Surrogate-model predictions

| Formula | Space group | System | Theory | Remark | Result |
|---|---|---|---|---|---|
| CuAu-type InGaAs2 | - | La on In's site next to Zn on Ga's site, an ordered alloy | surrogate HSE06 | - | energy released by the reaction La_In(0) + Zn_Ga(-1) + h⁺ → La_In–Zn_Ga(0) 0.06 eV |
| 4H-SiC | - | Cr_Si-V_Si pair [0] | estimated r2SCAN | - | diffusion barrier 5.35 eV |
| c-BN | - | Na_B-P_N pair | ML-estimated HSE06 | shallow levels aren't counted | location of ε(0/-1) above the valence band edge 2.64 eV |
| α-Al2O3 | R-3c | 1NN complex of an interstitial H atom with the Sn_Al substitutional defect | ML-estimated HSE06 | shallow levels aren't counted | ε(-1/-2) above the valence band maximum 6.6 eV |
| wurtzite gallium nitride | P63mc | yttrium at the gallium position paired with interstitial vanadium | surrogate DFT-HSE06 | - | binding energy for Y_Ga^× + vanadium_i^•• ⇌ (Y_Ga–vanadium_i)^•• (positive if bound) 0.27 eV |
| α-quartz SiO2 | - | As_Si-Cu_i complex | ML-predicted HSE06 | - | binding energy (positive if they attract) (Fermi level at mid-gap) 1.2 eV |
| Ge | Fd-3m | migration of interstitial Hf, diamond-cubic, charge +1 | ML-predicted HSE06 | - | migration barrier 1.84 eV |
| zinc-blende GaAs | - | 1NN complex of Te substituting for As with one Ti atom in place of a host Ga atom | surrogate HSE06 | - | charge-neutral pair binding energy 0.15 eV |
| HfO2 | P21/c | interstitial Ni atoms in the +3 charge state, monoclinic | surrogate r2SCAN | - | long-range migration barrier 3.55 eV |
| wurtzite AlN | P63mc | B_Al-C_Al pair | ML-estimated HSE06 | - | binding energy (positive if they attract) (B_Al(0) + C_Al(+1) → B_Al–C_Al(+1)) 0.52 eV |
| YOF | - | Sn in interstitial configuration [0], rhombohedral | ML-r2SCAN | - | diffusion barrier 1.43 eV |
| ZrO2 | P21/c | vacancy-mediated B diffusion, monoclinic, on Zr's site, paired with a vacancy of Zr, charge -5 | ML-estimated r2SCAN | - | hopping barrier for long-range diffusion 2.16 eV |
| LiTaO3 | - | interstitial Si atom in charge state 0, rhombohedral | surrogate HSE06 | - | rate-limiting migration barrier 1.01 eV |
| rock-salt ZrN | - | Re on the Zr site paired with a Zr vacancy | ML-predicted r2SCAN | - | rate-limiting migration barrier 4.09 eV |
| rutile SnO2 | - | nearest-neighbor pair of Sb in place of one Sn atom and a K atom occupying a Sn site | ML-estimated HSE06 | shallow levels aren't counted | -1/-2 thermodynamic level (from VBM) 1.25 eV |
| 2H-WSe2 | P63/mmc | Ca_W-Re_W complex | ML-estimated HSE06 | - | binding energy (positive if they attract) (Ca_W(-2) + Re_W(0) → Ca_W–Re_W(-2)) 1.04 eV |
| hexagonal La2O3 | - | Hf_La-Na_i complex | estimated HSE06 | - | stabilization energy of the pair in Hf_La(-1) + Na_i(0) → Hf_La–Na_i(-1) 0.45 eV |
| hexagonal GeO2 | - | Mn_i interstitial beside S at an O site | ML-estimated HSE06 | shallow levels aren't counted | ε(+2/+1) above the valence band maximum 2.73 eV |
| W | - | Mn_W–V_W complex, bcc | ML-predicted r2SCAN | - | migration energy 1.96 eV |
| InGaZnO4 | P2/m | Hf_Zn-W_In pair, an ordered alloy | ML-estimated HSE06 | - | binding energy (attraction positive) for Hf_Zn(+2) + W_In(+1) + e⁻ → Hf_Zn–W_In(+2) -0.29 eV |
| ZnS | F-43m | Cl_int, q = +3, zinc-blende | ML-predicted HSE06 | - | rate-limiting migration barrier 1.39 eV |
| wurtzite BeO | P63mc | In on Be's site next to Na on Be's site | ML-HSE06 | - | binding energy (positive if they attract) (In_Be(-1) + Na_Be(-1) → In_Be–Na_Be(-2)) -0.17 eV |
| HfZrO4 | Pc | Cu on Zr's site next to Sc on Hf's site, an ordered alloy | ML-HSE06 | - | binding energy (positive if they attract) (Cu_Zr(-3) + Sc_Hf(-1) → Cu_Zr–Sc_Hf(-4)) -0.26 eV |
| ZnSe | F-43m | +3 state of Co atom at an interstitial site, zinc-blende | ML-predicted HSE06 | - | rate-limiting migration barrier 0.99 eV |